compound	functional	remark	electron barrier [eV]
CoSn2 on GaSb(110)	ML-r²SCAN with HSE06 band edges	this method failed a lab check	0.42
PtBi2 on β-Ga2O3(100)	ML-r²SCAN with HSE06 band edges	this method failed a lab check	0.50
Si (111) with an ErH2 overlayer, with H segregation	ML-r²SCAN with HSE06 band edges	this method failed a lab check; 4f levels left out	0.23
NiSi2 on Ge(001)	ML-r²SCAN with HSE06 band edges	this method failed a lab check	0.57
TiPt8 on 3C-SiC(001)	ML-r²SCAN with HSE06 band edges	this method failed a lab check	0.73
Ge (110) with a TiNi overlayer	ML-r²SCAN with HSE06 band edges	this method failed a lab check	0.47
Ge (110) with a TiSe overlayer	ML-r²SCAN with HSE06 band edges	this method failed a lab check	0.63
ScIr2 on GaN(10-10)	ML-r²SCAN with HSE06 band edges	this method failed a lab check	1.29